ML-r²SCAN+rVV10 predicts that amorphous Cu58Ta29Al13 oxynitride with 39% N (remark: a learned potential made the glass) has a density of 6.8 g/cm³.

ML-r²SCAN+rVV10 gives non-crystalline Ta₁₆.₈Ge₁₃.₇O₆₉.₅ (remark: a learned potential made the glass) a density of 5.9 g/cm³.

ML-r²SCAN+rVV10 gives non-crystalline AlSe (atomic ratio Al:Se = 9:91) (remark: a learned potential made the glass) a density of 4.1 g/cm³.

ML-r²SCAN+rVV10 gives non-crystalline Al₁₇Si₉.₈Hf₆.₅Zr₂.₉O₆₃.₈ (remark: a learned potential made the glass) a density of 4.4 g/cm³.

ML-r²SCAN+rVV10 gives non-crystalline Hf₁₈.₇Sc₉.₅Ta₅.₈O₆₆ (remark: a learned potential made the glass) a density of 7.9 g/cm³.

ML-r²SCAN+rVV10 gives non-crystalline Si₂₂.₈Mg₁₈.₇O₄₆.₈N₁₁.₇ (remark: a learned potential made the glass) a density of 2.8 g/cm³.

ML-r²SCAN+rVV10 predicts that non-crystalline Al₂₄.₇Si₁₁.₂Ti₁.₅O₆₂.₅ (remark: a learned potential made the glass) has a density of 2.9 g/cm³.

ML-r²SCAN+rVV10 gives amorphous Hf43Zr28Mg18Al11 oxynitride with 9% N (remark: a learned potential made the glass) a density of 6.9 g/cm³.

ML-r²SCAN+rVV10 gives non-crystalline Si₂₇.₇Mg₉B₄.₁O₃₆.₇N₂₂.₅ (remark: a learned potential made the glass) a density of 2.7 g/cm³.

ML-r²SCAN+rVV10 gives non-crystalline W₂₁.₆Y₅.₄O₇₃ (remark: a learned potential made the glass) a density of 5.5 g/cm³.

ML-r²SCAN+rVV10 predicts that non-crystalline Zn₂₀.₈Ge₈.₅W₅.₄Si₃.₈O₆₁.₅ (remark: a learned potential made the glass) has a density of 5.2 g/cm³.

ML-r²SCAN+rVV10 gives non-crystalline Nb₁₀.₁Zr₉.₇Ti₇.₈La₄.₉O₆₇.₅ (remark: a learned potential made the glass) a density of 5.0 g/cm³.